Surrogate-model predictions

compound  symmetry  system  functional  remark  result
wurtzite AlN  P63mc  Ca on Al's site next to P on Al's site  estimated HSE06 hybrid DFT  shallow levels aren't counted  ε(+1/+2) − E_v 0.26 eV
wurtzite GaN  -  ruthenium hopping between interstitial positions, q = +3  ML-HSE06 hybrid DFT  -  migration barrier 2.18 eV
2H-MoS2  -  titanium–calcium defect pair (Ti_Mo–Ca_Mo)  ML-predicted HSE06 hybrid DFT  -  E_bind for Ca_Mo[0] + Ti_Mo[-1] -> (Ca_Mo–Ti_Mo)[-1] (energy released on pairing) 0.89 eV
4H-SiC  -  lithium–phosphorus defect pair (Li_i–P_C)  surrogate HSE06 hybrid DFT  shallow levels aren't counted  ε(0/+2) − E_v 2.51 eV
zinc-blende InP  -  titanium–selenium defect pair (Ti_In–Se_P)  surrogate HSE06 hybrid DFT  -  E_bind for Se_P[+1] + Ti_In[0] -> (Se_P–Ti_In)[+1] (energy released on pairing) 0.11 eV
β-Ga2O3  C2/m, monoclinic  copper–vacancy defect pair (Cu_i–V_Ga)  estimated HSE06 hybrid DFT  shallow levels aren't counted  ε(-2/-1) − E_v 3 eV
β-Si3N4  P63/m, hexagonal  manganese–oxygen defect pair (Mn_i–O_N)  ML-HSE06 hybrid DFT  -  E_bind for O_N[0] + Mn_i[0] -> (O_N–Mn_i)[0] (energy released on pairing) 1.59 eV
orthorhombic Si2N2O  -  iodine hopping between interstitial positions, q = -1  surrogate r2SCAN meta-GGA  -  migration barrier 0.78 eV
diamond-cubic Ge  Fd-3m  Co on Ge's site next to interstitial Cl  ML-HSE06 hybrid DFT  -  E_bind for Co_Ge[0] + Cl_i[+1] -> (Co_Ge–Cl_i)[+1] (energy released on pairing) 0.71 eV
InGaZnO4  P2/m, monoclinic  phosphorus–calcium defect pair (P_In–Ca_Ga), compositionally ordered alloy  surrogate HSE06 hybrid DFT  -  E_bind for Ca_Ga[0] + P_In[+2] -> (Ca_Ga–P_In)[+2] (energy released on pairing) 0.63 eV
wurtzite ZnO  -  fluorine hopping between interstitial positions, q = +1  ML-predicted r2SCAN meta-GGA  -  migration barrier 1.44 eV
monoclinic HfO2  P21/c, monoclinic  tellurium–aluminum defect pair (Te_O–Al_Hf)  ML-estimated HSE06 hybrid DFT  -  E_bind for Al_Hf[-1] + Te_O[+2] -> (Al_Hf–Te_O)[+1] (energy released on pairing) 2.56 eV
zinc-blende ZnTe  -  hafnium–hafnium defect pair (Hf_Zn–Hf_Zn)  estimated HSE06 hybrid DFT  -  E_bind for Hf_Zn[0] + Hf_Zn[0] -> (Hf_Zn–Hf_Zn)[0] (energy released on pairing) 0.45 eV
sapphire (Al2O3)  -  zinc–calcium defect pair (Zn_Al–Ca_Al)  estimated HSE06 hybrid DFT  -  E_bind for neutral pair from neutral constituents (energy released on pairing) 0.58 eV
anatase TiO2  -  zirconium hopping between interstitial positions, q = +2  ML-HSE06 hybrid DFT  -  migration barrier 1.52 eV
h-BN  -  titanium–titanium defect pair (Ti_B–Ti_B)  ML-estimated HSE06 hybrid DFT  -  E_bind for Ti_B[-1] + Ti_B[-1] -> (Ti_B–Ti_B)[-2] (energy released on pairing) 0.52 eV
c-In2O3  -  oxygen–fluorine defect pair (O_i–F_i)  estimated HSE06 hybrid DFT  -  E_bind for neutral pair from neutral constituents (energy released on pairing) 0.77 eV
cubic ZnS  -  strontium–chlorine defect pair (Sr_Zn–Cl_S)  ML-HSE06 hybrid DFT  -  E_bind for Cl_S[+1] + Sr_Zn[0] -> (Cl_S–Sr_Zn)[+1] (energy released on pairing) 0.24 eV
diamond-cubic Si  -  antimony hopping between interstitial positions, q = 0  ML-r2SCAN meta-GGA  -  migration barrier 0.75 eV
GaSb  F-43m  W migration by the vacancy mechanism, zinc-blende, on Ga's site, paired with a vacancy of Ga, charge 0  ML-estimated r2SCAN meta-GGA  -  migration barrier 2 eV
alpha-quartz SiO2  P3221, trigonal  strontium–hafnium defect pair (Sr_Si–Hf_Si)  ML-estimated HSE06 hybrid DFT  shallow levels aren't counted  ε(-1/0) − E_v 2.95 eV
monoclinic ZrO2  P21/c  Nb on Zr's site next to S on O's site  estimated HSE06 hybrid DFT  -  E_bind for neutral pair from neutral constituents (energy released on pairing) 0.31 eV
bixbyite Y2O3  -  diffusion of the Cl_O-V_O complex, q = +3  surrogate r2SCAN meta-GGA  -  migration barrier 1.53 eV
SrTiO3  I4/mcm  Y migration by the interstitial mechanism, tetragonal, charge +3  surrogate r2SCAN meta-GGA  -  migration barrier 1.52 eV